At the ML-r²SCAN level, largely disordered IrLu/a-HfO2, interfacial oxygen 4.5 nm⁻² (remark: a learned potential made the glass; this method failed a lab check) shows an EWF of 3.77 eV. At the ML-r²SCAN level, crystalline CoGaC2/a-HfO2 (remark: a learned potential made the glass; this method failed a lab check) shows an EWF of 4.15 eV. According to ML-r²SCAN, crystalline PtZn/a-HfO2 (remark: a learned potential made the glass; this method failed a lab check) has an EWF of 4.59 eV. At the ML-r²SCAN level, TiZn/a-HfO2 (remark: a learned potential made the glass; this method failed a lab check) shows an EWF of 3.69 eV. According to ML-r²SCAN, Si3Pb/a-HfO2 (remark: a learned potential made the glass; this method failed a lab check) has an EWF of 3.91 eV. According to ML-r²SCAN, Zn3Al/a-ZrO2 (remark: a learned potential made the glass; this method failed a lab check) has an EWF of 3.75 eV. At the ML-r²SCAN level, Co3Fe on amorphous Al2O3 (remark: a learned potential made the glass; this method failed a lab check) shows an EWF of 4.43 eV. At the ML-r²SCAN level, crystalline HfSr on amorphous ZrO2 with 7 O/nm² between them (remark: a learned potential made the glass; this method failed a lab check) shows an EWF of 3.45 eV. At the ML-r²SCAN level, BiTi/a-Al2O3 (remark: a learned potential made the glass; this method failed a lab check) shows an EWF of 4.11 eV. According to ML-r²SCAN, crystalline Zr3Mo/a-HfO2 (remark: a learned potential made the glass; this method failed a lab check) has an EWF of 3.55 eV. At the ML-r²SCAN level, Nb3Fe/a-ZrO2 (remark: a learned potential made the glass; this method failed a lab check) shows an EWF of 3.90 eV. According to ML-r²SCAN, Hf3Pb on amorphous SiO2 (remark: a learned potential made the glass; this method failed a lab check) has an EWF of 4.04 eV. At the ML-r²SCAN level, largely disordered Hf3Ni on amorphous HfO2 (remark: a learned potential made the glass; this method failed a lab check) shows an EWF of 3.55 eV. At the ML-r²SCAN level, Tc/a-ZrO2 (remark: a learned potential made the glass; this method failed a lab check) shows an EWF of 4.23 eV. At the ML-r²SCAN level, NiAg/a-HfO2 (remark: a learned potential made the glass; this method failed a lab check) shows an EWF of 4.06 eV. At the ML-r²SCAN level, VAu on amorphous Al2O3 (remark: a learned potential made the glass; this method failed a lab check) shows an EWF of 4.43 eV. At the ML-r²SCAN level, crystalline MoWC2/a-ZrO2, interfacial oxygen 7 nm⁻² (remark: a learned potential made the glass; this method failed a lab check) shows an EWF of 4.39 eV. At the ML-r²SCAN level, Hf3Ti/a-SiO2 (remark: a learned potential made the glass; this method failed a lab check) shows an EWF of 3.70 eV. According to ML-r²SCAN, crystalline Zr3HfC4/a-Al2O3 (remark: a learned potential made the glass; this method failed a lab check) has an EWF of 4.50 eV. According to ML-r²SCAN, Os3Zn on amorphous HfO2 (remark: a learned potential made the glass; this method failed a lab check) has an EWF of 4.13 eV. According to ML-r²SCAN, largely disordered HfNi/a-ZrO2, interfacial oxygen 2 nm⁻² (remark: a learned potential made the glass; this method failed a lab check) has an EWF of 3.59 eV. At the ML-r²SCAN level, Rh/a-ZrO2 (remark: a learned potential made the glass; this method failed a lab check) shows an EWF of 4.76 eV. According to ML-r²SCAN, BaMn/a-HfSiO4 (remark: a learned potential made the glass; this method failed a lab check) has an EWF of 3.62 eV. According to ML-r²SCAN, crystalline TiC/a-SiO2 (remark: a learned potential made the glass; this method failed a lab check) has an EWF of 4.65 eV. According to ML-r²SCAN, Lu3W/a-HfO2, interfacial oxygen 2 nm⁻² (remark: a learned potential made the glass; this method failed a lab check) has an EWF of 3.35 eV. At the ML-r²SCAN level, BiNi/a-HfO2 (remark: a learned potential made the glass; this method failed a lab check) shows an EWF of 4.42 eV. According to ML-r²SCAN, Cr3Ru on amorphous ZrO2 (remark: a learned potential made the glass; this method failed a lab check) has an EWF of 4.17 eV. According to ML-r²SCAN, crystalline Sr3Mg/a-ZrO2 (remark: a learned potential made the glass; this method failed a lab check) has an EWF of 3.49 eV. According to ML-r²SCAN, Nb3Hf/a-Al2O3, interfacial oxygen 2 nm⁻² (remark: a learned potential made the glass; this method failed a lab check) has an EWF of 3.83 eV. According to ML-r²SCAN, Ta3Ru/a-Al2O3, interfacial oxygen 7 nm⁻² (remark: a learned potential made the glass; this method failed a lab check) has an EWF of 4.34 eV. According to ML-r²SCAN, Lu3Ta on amorphous Al2O3 (remark: a learned potential made the glass; this method failed a lab check) has an EWF of 3.40 eV. According to ML-r²SCAN, InRu/a-ZrO2 (remark: a learned potential made the glass; this method failed a lab check) has an EWF of 3.97 eV.